Surrogate-model predictions

Crystal, Space group, System, Theory, Remark, Result
zinc blende gallium phosphide, -, defect pair of a substitutional Mo impurity at the Ga site and an interstitial H atom, ML-estimated DFT-HSE06, shallow levels aren't counted, ε(-2/-1) − Ev 2.17 eV
α-quartz silica, "P3_221, trigonal", defect pair of a substitutional Ga impurity at the Si site and a substitutional Sr impurity at the Si site, estimated DFT-HSE06, shallow levels aren't counted, ε(0/+1) − Ev 1.25 eV
diamond cubic silicon, "Fd-3m, cubic", defect pair of a Pd substitutional and a Te substitutional, estimated DFT-HSE06, shallow levels aren't counted, ε(+1/+2) − Ev 0.25 eV
2H-MoS2, P63/mmc, vacancy of Mo next to interstitial Na, ML-estimated DFT-HSE06, shallow levels aren't counted, ε(-2/-1) − Ev 0.86 eV
monoclinic IGZO, "P2/m, monoclinic", "defect pair of a substitutional Al impurity at the Zn site and a substitutional Mn impurity at the Ga site, alloy in an ordered configuration", ML-predicted DFT-HSE06, shallow levels aren't counted, ε(+1/+2) − Ev 0.77 eV
h-BN, P63/mmc, N on B's site next to interstitial Cu, estimated DFT-HSE06, shallow levels aren't counted, ε(0/+1) − Ev 2.96 eV
tetragonal hafnium silicate, "I4_1/amd, tetragonal", defect pair of a substitutional Ga impurity at the O site and a substitutional N impurity at the O site, estimated DFT-HSE06, shallow levels aren't counted, ε(-3/-2) − Ev 5.93 eV
corundum (alumina), -, defect pair of a substitutional Na impurity at the Al site and an interstitial H atom, surrogate DFT-HSE06, shallow levels aren't counted, ε(+1/+2) − Ev 0.28 eV
w-aluminum nitride, -, defect pair of a substitutional Si impurity at the N site and an interstitial Co atom, ML-DFT-HSE06, shallow levels aren't counted, ε(+3/+4) − Ev 0.6 eV
rhombohedral lanthanum aluminate, "R-3c, rhombohedral", defect pair of a substitutional Ga impurity at the La site and a substitutional Lu impurity at the Al site, estimated DFT-HSE06, shallow levels aren't counted, ε(0/+1) − Ev 0.55 eV
monoclinic HZO, "Pc, monoclinic", "defect pair of a substitutional Lu impurity at the Zr site and a native O interstitial, alloy in an ordered configuration", ML-DFT-HSE06, shallow levels aren't counted, ε(+1/+2) − Ev 0.58 eV
4H-silicon carbide, -, defect pair of a substitutional Bi impurity at the C site and an interstitial N atom, ML-DFT-HSE06, shallow levels aren't counted, ε(0/+1) − Ev 1.26 eV